Machine-learning estimates, not calculations

At the ML-predicted HSE06 level, Zr migration by the interstitial mechanism in WSe2 (P63/mmc) (bulk 2H, charge +2) shows a migration barrier of 1.75 eV.

According to estimated HSE06, Co hopping between interstitial positions in polar orthorhombic hafnium oxide (#29) (q=-1) has a migration barrier of 1.03 eV.

According to ML-HSE06, Ge hopping between interstitial positions in orthorhombic disilicon dinitride oxide (#36) (q=-2) has a migration barrier of 1 eV.

According to estimated r²SCAN, migration of the F_As–Va_As pair in gallium arsenide (q=+3) has a migration barrier of 2.27 eV.

According to estimated HSE06, migration of the Re_Zr–Va_Zr pair in monoclinic zirconia (#14) (q=-1) has a migration barrier of 3.33 eV.

At the ML-predicted HSE06 level, Ru migration by the interstitial mechanism in SiC (P63mc) (4H, charge +4) shows a migration barrier of 3.19 eV.

At the surrogate r²SCAN level, Ti hopping between interstitial positions in ordered zinc-blende GaInAs2 (#115) (q=0) shows a migration barrier of 0.84 eV.

At the surrogate r²SCAN level, Ta migration by the interstitial mechanism in Sc2O3 (Ia-3) (bixbyite, charge +2) shows a migration barrier of 2.42 eV.

According to ML-r²SCAN, N hopping between interstitial positions in bixbyite indium oxide (#206) (q=-3) has a migration barrier of 2.03 eV.

According to ML-estimated r²SCAN, Hf hopping between interstitial positions in rhombohedral lithium tantalate (#161) (q=+4) has a migration barrier of 3.33 eV.

According to ML-r²SCAN, N hopping between interstitial positions in zinc telluride (q=+1) has a migration barrier of 0.88 eV.

According to ML-estimated r²SCAN, Cd migration by the vacancy mechanism in GeO2 (P42/mnm) (rutile, on Ge's site, paired with a vacancy of Ge, charge -6) has a migration barrier of 2.48 eV.

At the ML-predicted HSE06 level, N migration by the vacancy mechanism in HfSiO4 (I41/amd) (zircon-type, on O's site, paired with a vacancy of O, charge +3) shows a migration barrier of 2.27 eV.

According to surrogate HSE06, Fe hopping between interstitial positions in garnet YAG (#230) (q=0) has a migration barrier of 0.44 eV.

According to estimated r²SCAN, Si migration by the vacancy mechanism in ZnS (F-43m) (zinc-blende, on Zn's site, paired with a vacancy of Zn, charge 0) has a migration barrier of 2.14 eV.

According to estimated HSE06, Nb hopping between interstitial positions in gallium antimonide (q=+2) has a migration barrier of 1.6 eV.

According to surrogate r²SCAN, C migration by the vacancy mechanism in Al2O3 (C2/m) (θ-phase, on O's site, paired with a vacancy of O, charge +2) has a migration barrier of 2.81 eV.

According to surrogate HSE06, Mn migration by the interstitial mechanism in GaN (P63mc) (wurtzite, charge +1) has a migration barrier of 1.27 eV.

At the ML-estimated r²SCAN level, Fe hopping between interstitial positions in β-silicon nitride (#176) (q=+3) shows a migration barrier of 0.54 eV.

At the ML-r²SCAN level, migration of the Hf_Ca–Va_Ca pair in fluorite-type calcium fluoride (#225) (q=0) shows a migration barrier of 2.94 eV.

According to ML-estimated r²SCAN, Ta hopping between interstitial positions in rutile titanium dioxide (#136) (q=+2) has a migration barrier of 1.93 eV.

At the surrogate r²SCAN level, migration of the Sr_C–Va_C pair in rock-salt tantalum carbide (#225) shows a migration barrier of 4.08 eV.

According to ML-predicted HSE06, Zr hopping between interstitial positions in rhombohedral yttrium oxyfluoride (#166) (q=+2) has a migration barrier of 1.76 eV.

At the ML-estimated HSE06 level, migration of the Br_N–Va_N pair in zinc-blende boron nitride (#216) (q=+3) shows a migration barrier of 7.31 eV.

At the estimated HSE06 level, Ga hopping between interstitial positions in aluminum arsenide (q=0) shows a migration barrier of 1.34 eV.

At the ML-estimated HSE06 level, S migration by the interstitial mechanism in ZnO (P63mc) (wurtzite, charge -2) shows a migration barrier of 1.06 eV.

At the ML-r²SCAN level, W hopping between interstitial positions in cuprite cuprous oxide (#224) (q=+6) shows a migration barrier of 1.47 eV.

At the ML-estimated r²SCAN level, migration of the Cu_Si–Va_Si pair in fluorite-type nickel disilicide (#225) shows a migration barrier of 1.67 eV.

At the estimated r²SCAN level, In migration by the vacancy mechanism in Ir (Fm-3m) (fcc, on Ir's site, paired with a vacancy of Ir) shows a migration barrier of 2.65 eV.

According to ML-r²SCAN, migration of the Al_C–Va_C pair in diamond-cubic carbon (#227) (q=-1) has a migration barrier of 8.37 eV.

At the estimated HSE06 level, Si hopping between interstitial positions in ordered ferroelectric HZO (#7) (q=+2) shows a migration barrier of 1.73 eV.

According to ML-estimated r²SCAN, He hopping between interstitial positions in β-gallium oxide (#12) (q=0) has a migration barrier of 0.45 eV.